Surrogate-model predictions

compound, theory, remark, work of separation [J/m²]
CuZn(110) in contact with K-ended cubic perovskite-type KMgF3(001), ML-predicted r2SCAN+rVV10, this method failed a lab check: a work of adhesion's change between two substrates, 0.3
BiPO4(10-10) (P3_121) on top of TbAsO4(100) (I4_1/amd), ML-predicted r2SCAN+rVV10, -, 1
SrTl(110) (Pm-3m) on top of TiRu(100) (Pm-3m), ML-predicted r2SCAN+rVV10, -, 2.5
YbIn(110) (Pm-3m) on top of ZrGe(010) (Pnma), ML-predicted r2SCAN+rVV10, -, 1.9
Mo(100) (Im-3m) on top of V2AlC(0001) (P6_3/mmc), ML-predicted r2SCAN+rVV10, -, 5
I41md NbAs(103) on Pm-3m YPd3(100), ML-predicted r2SCAN+rVV10, -, 2.7
TiAl(110) (P4/mmm) on top of LuMg(110) (Pm-3m), ML-predicted r2SCAN+rVV10, -, 2.4
CrSBr(001) (Pmmn) on top of SrTe(100) (Fm-3m), ML-predicted r2SCAN+rVV10, -, 0.3
Ag3PO4(110) (P-43n) on top of ScTaO4(010) (P2/c), ML-predicted r2SCAN+rVV10, -, 1
AgGaTe2(101) (I-42d) on top of ZnF2(100) (P4_2/mnm), ML-predicted r2SCAN+rVV10, -, 0.3
BaZnF4(010) (Cmc2_1) on top of AgInS2(110) (I-42d), ML-predicted r2SCAN+rVV10, -, 0.6
Zr3AlN(021) (Cmcm) on top of Rb2PtC2(10-10) (P-3m1), ML-predicted r2SCAN+rVV10, this method failed a lab check: work of separation, 0.9